Approximate values from a learned model for known or invented materials:

crystal, space group, system, method, remark, result
TaN(100)–single-layer Sb₂Te₃ interface, -, -, ML-r²SCAN+rVV10 with HSE06 band edges, this method failed a lab check, electron barrier -0.36 eV
amorphous Al33Y27Ta23Sc17 oxide, -, -, ML-r²SCAN+rVV10, a learned potential made the glass, formation energy -3.46 eV/atom
"BeTe(100) covered by CaTiO₃(001), coincidence cell 2", -, -, ML-r²SCAN+rVV10 with HSE06 band edges, -, valence offset (film less substrate) -3.56 eV
TlBSe₃ (110), Cc, from the bulk band edges, ML-HSE, -, ionization energy 5.28 eV
Fd-3m SrPd2(100) on I4/mmm Nd2O2Te(102), -, -, ML-r²SCAN+rVV10 with HSE06 band edges, this method failed a lab check; 4f levels left out, electron barrier 0.93 eV
"Si–Sr–O–N glass (27.6 at.% Si, 11.8 at.% Sr, 47.9 at.% O and 12.7 at.% N)", -, -, ML-r²SCAN, a learned potential made the glass, estimated gap with tail states 3.49 eV
SrCeMnBe6O9, P1, -, ML-r²SCAN+U, -, formation energy -2.94 eV per atom
InSbS glass (atomic ratio In:Sb:S = 36:36:28), -, -, ML-r²SCAN+rVV10, a learned potential made the glass, Young's modulus 38.6 GPa
RbTa₆Mo₃W₁₅, P3m1, -, ML-r²SCAN, -, plasma frequency 4.27 eV
Cu host with Y solute at T = 750 K, -, -, ML-r²SCAN, -, free energy of segregation to grain boundaries -1.42 eV
ordered AlSb₀.₅P₀.₅ (110), I-42d, -, ML-r²SCAN+rVV10, -, ionization energy 5.48 eV
NbO on GaP(110), -, -, ML-r²SCAN with HSE06 band edges, this method failed a lab check, electron barrier 1.23 eV